ML-r²SCAN with HSE06 band edges gives antisite Ca on the Cd sublattice in orthorhombic Cd3CaO4 (Pmn21, #31) (at the allowed chemical potentials that minimize its formation energy) (remark: further charges may be stable) a defect formation energy at mid-gap of 0.1 eV.

an ML model of the study of a defect (r²SCAN, against HSE06's band edges) predicts that N substituting for S in monoclinic In2ZnAg2S5 (Cm, #8) (remark: further charges may be stable) has a mid-gap defect formation energy in the most favourable chemical-potential limit of 2.9 eV.

an ML model of the study of a defect (r²SCAN, against HSE06's band edges) gives Mg in an interstitial position in tetragonal ordered Sn0.5Ge0.25Si0.25 (I-42d, #122) (remark: further charges may be stable) a mid-gap defect formation energy in the most favourable chemical-potential limit of 1.6 eV.

ML-r²SCAN with HSE06 band edges gives P on B's site in Mg(BF4)2 (C2/m) (in the growth that favours it most) (remark: further charges may be stable) a defect formation energy at mid-gap of 1.4 eV.

ML-r²SCAN with HSE06 band edges gives Ca substituting for Mg in tetragonal ordered MgSe0.2S0.8 (I4/mmm, #139) (at the allowed chemical potentials that minimize its formation energy) (remark: further charges may be stable) a defect formation energy at mid-gap of 0.3 eV.

an ML model of the study of a defect (r²SCAN+rVV10, against HSE06's band edges) gives Br in an interstitial position in orthorhombic ordered La2Se1.5S1.5 (Pmc21, #26) (remark: further charges may be stable) a mid-gap defect formation energy in the most favourable chemical-potential limit of 2.4 eV.

ML-r²SCAN with HSE06 band edges predicts that As vacancy in NaAsN2 (C2/c) (in the growth that favours it most) (remark: further charges may be stable) has a defect formation energy at mid-gap of 4.7 eV.

ML-r²SCAN+rVV10 with HSE06 band edges gives Si substituting for P in cubic ordered InAs0.25P0.75 (P-43m, #215) (at the allowed chemical potentials that minimize its formation energy) (remark: further charges may be stable) a defect formation energy at mid-gap of 1.0 eV.